Surrogate-model predictions

Formula  Functional  Remark  Result
Fm-3m TaN(100) on P42/mnm SnO2(100)  ML-predicted r2SCAN+rVV10  this method failed a lab check: work of separation  work of separation (WoS) 3.05 J m⁻²
orthorhombic AuSn<sub>4</sub>(010) deposited on orthorhombic PtGe<sub>2</sub>(101)  ML-predicted r2SCAN+rVV10  -  work of separation (WoS) 1.49 J m⁻²
delafossite PtCoO<sub>2</sub>(0001) deposited on tetragonal Sn(100)  ML-predicted r2SCAN+rVV10  -  work of separation (WoS) 4.18 J m⁻²
fcc Ag(110) deposited on trigonal GeO<sub>2</sub>(01-11)  ML-predicted r2SCAN+rVV10  this method failed a lab check: work of separation  work of separation (WoS) 1.89 J m⁻²
tetragonal Ba<sub>2</sub>OTe(001) deposited on rhombohedral BaTiF<sub>6</sub>(10-10)  ML-predicted r2SCAN+rVV10  -  work of separation (WoS) 0.29 J m⁻²
orthorhombic PtGe<sub>2</sub>(110) deposited on hexagonal TaB<sub>2</sub>(10-11)  ML-predicted r2SCAN+rVV10  -  work of separation (WoS) 2.15 J m⁻²
cubic DyH<sub>2</sub>(111) deposited on cubic Rb<sub>2</sub>S(110)  ML-predicted r2SCAN+rVV10  this method failed a lab check: work of separation  work of separation (WoS) 0.5 J m⁻²
orthorhombic SrCO<sub>3</sub>(101) deposited on cubic Rb<sub>2</sub>TeCl<sub>6</sub>(100)  ML-predicted r2SCAN+rVV10  -  work of separation (WoS) 0.26 J m⁻²
cubic PtAl(100) deposited on tetragonal WSi<sub>2</sub>(001)  ML-predicted r2SCAN+rVV10  -  work of separation (WoS) 2.88 J m⁻²
hexagonal TlInS<sub>2</sub>(10-12) deposited on perovskite KMgH<sub>3</sub>(110)  ML-predicted r2SCAN+rVV10  -  work of separation (WoS) 0.8 J m⁻²
cubic Ti<sub>2</sub>C(111) deposited on zircon-type NbBO<sub>4</sub>(100)  ML-predicted r2SCAN+rVV10  this method failed a lab check: work of separation  work of separation (WoS) 4.03 J m⁻²
monoclinic CuAl(001) deposited on hexagonal C(0001)  ML-predicted r2SCAN+rVV10  -  work of separation (WoS) 0.47 J m⁻²
Pm-3m YZn(110) on Pnma Pt2Ge3(201)  ML-predicted r2SCAN+rVV10  -  work of separation (WoS) 2.77 J m⁻²
K(110) on B-ended NbB2(0001) (aluminium diboride structure)  ML-predicted r2SCAN+rVV10  this method has passed no lab check, and failed one on pairs that react  interfacial cleavage energy 1.54 J m⁻²
AlB2-type ThNi<sub>2</sub>(10-11) deposited on C15 PrMg<sub>2</sub>(110)  ML-predicted r2SCAN+rVV10  -  work of separation (WoS) 2.46 J m⁻²
SiC(110) [F-43m] deposited on perovskite YScO<sub>3</sub>(100)  ML-predicted r2SCAN+rVV10  -  work of separation (WoS) 2.66 J m⁻²